Surrogate-model predictions

formula  symmetry  system  functional  migration barrier [eV]
ZrO2  P42/nmc  Ge migration by the vacancy mechanism, tetragonal, on Zr's site, paired with a vacancy of Zr, charge -4  ML-DFT-HSE06  2.88
Si  Fd-3m, no. 227  diffusion of interstitial Al, diamond-cubic, charge state -1  surrogate DFT-HSE06  1.08
ZnO  P63mc  Ga migration by the interstitial mechanism, wurtzite, charge +1  ML-estimated DFT-r2SCAN  0.85
GaP  F-43m  N migration by the vacancy mechanism, zinc-blende, on P's site, paired with a vacancy of P, charge -3  ML-estimated DFT-r2SCAN  2.78
Rh  Fm-3m, no. 225  Rh-vacancy-assisted migration of Rh-site Ga, fcc  surrogate DFT-r2SCAN  1.69
CSi  F-43m, no. 216  C-vacancy-assisted migration of C-site Fe, 3C, charge state 0  surrogate DFT-HSE06  5.23
TiO2  P42/mnm  Zn migration by the interstitial mechanism, rutile, charge 0  ML-DFT-r2SCAN  0.67
AlLaO3  R-3c, no. 167  diffusion of interstitial Ag, rhombohedral, charge state 0  ML-estimated DFT-r2SCAN  1.21